Machine-learning estimates, not calculations

Compound, Space group, Case, Method, Remark, Result
monoclinic ZrO2, -, V_O-Ni_i pair, ML-estimated HSE06, shallow levels aren't counted, ε(+1/0) above the valence band maximum 3.86 eV
monoclinic HfO2, -, Al at a site normally held by Hf paired with an extra O atom between lattice sites at nearest-neighbour distance, ML-estimated HSE06, -, equilibrium binding energy at the host's own trapped hole's level 0.87 eV
3C-SiC, -, Cl on C's site next to Mg on C's site, ML-HSE06, -, binding energy with pair and constituents neutral 3.16 eV
diamond cubic Si, Fd-3m, interstitial Cl next to interstitial Cu, surrogate HSE06, -, binding energy (positive if they attract) (Cl_i(0) + Cu_i(0) → Cl_i–Cu_i(0)) 0.88 eV
wurtzite ZnO, -, Y_Zn-F_i complex, estimated HSE06, shallow levels aren't counted, +1/0 thermodynamic level (from VBM) 0.12 eV
wurtzite AlN, -, Ca on Al's site next to interstitial O, surrogate HSE06, -, binding energy (positive if they attract) (Ca_Al(-1) + O_i(0) → Ca_Al–O_i(-1)) 0.63 eV
sinoite (Si2N2O), -, interstitial Na next to a single Na interstitial, estimated HSE06, -, association energy for Na_i(-1) + Na_i(+1) → Na_i–Na_i(0) 1.92 eV
α-Al2O3, -, single Li atom replacing Al paired with a single F atom replacing O at nearest-neighbour distance, ML-estimated HSE06, -, fixed-charge binding energy (q = -1) 1.51 eV
bixbyite In2O3, -, Ag on In's site next to interstitial F, ML-estimated HSE06, -, binding energy of the neutral pair 0.58 eV
low quartz (SiO2), -, 1NN complex of one H atom in an interstitial position with one Ga atom in place of a host Si atom, surrogate HSE06, -, binding energy of the neutral pair 6 eV
HfZrO4, Pc, "Ca_Zr-Si_O complex, an ordered alloy", ML-HSE06, shallow levels aren't counted, transition level above valence band (0/-2) 3.43 eV
C, Fd-3m, complex of Sb at a C site and a Si atom occupying a C site, surrogate HSE06, shallow levels aren't counted, +2/+1 thermodynamic level (from VBM) 0.03 eV
cubic GaAs, -, Zn at a site normally held by Ga adjacent to Fe on the Ga sublattice, ML-predicted HSE06, shallow levels aren't counted, ε(-1/-2) referenced to the valence band edge 0.81 eV
β-Si3N4, -, nearest-neighbor pair of Zr on the Si site and Mg replacing a Si atom, surrogate HSE06, -, binding energy with pair and constituents neutral 0.55 eV
β-Ga2O3, C2/m, Sn_Ga-Y_Ga complex, surrogate HSE06, -, Fermi-level-dependent binding energy at the conduction band's bottom -0.03 eV
zinc-blende InP, -, single Ge atom replacing In as a nearest neighbour of Ta on the In sublattice, ML-predicted HSE06, shallow levels aren't counted, +3/+2 level relative to the VBM 0.7 eV
zinc-blende ZnTe, -, "mobile interstitial Ti, q = +4", ML-estimated HSE06, -, migration energy 1.64 eV
hexagonal GaN, -, Al on Ga's site next to W on Ga's site, ML-predicted HSE06, -, neutral complex dissociation energy -0.01 eV
ceria (CeO2), Fm-3m, nearest-neighbor pair of a Zn atom occupying a Ce site and C on the Ce site, ML-predicted HSE06, -, stabilization energy of the pair in C_Ce(+2) + Zn_Ce(0) → C_Ce–Zn_Ce(+2) 1.43 eV
cubic Sc2O3, Ia-3, one Cu atom in an interstitial position adjacent to the K_i defect, ML-predicted HSE06, shallow levels aren't counted, transition level below conduction band (+4/+3) 5.45 eV
TaN, P-6m2, "Ba substituting Ta and migrating via a Ta vacancy, WC-type", surrogate r2SCAN, -, activation energy for migration 4.31 eV